Estimates, from a fitted model

For each compound: ML-estimated highest phonon frequency [cm^-1]; ML-estimated Young's modulus [gigapascals]
BaZr2FeO6 = 760, 185
PrCr3(NO3)4 = 1300, 82
Cs2KZr6MnO6 = 540, 126
Cu3S3O10 = 1200, 63
SI4O = 760, 12.6
KClF6 = 680, 22.0
Li4CaN2 = 680, 95
Cd3Nd2O6 = 560, 121